crystal, symmetry, method, shear modulus [GPa]
CrGeMo4H3N6, P-42m, ML-r2SCAN, 129
ZrTa3Sn3Au4, "P-1, triclinic", ML-r2SCAN, 46.7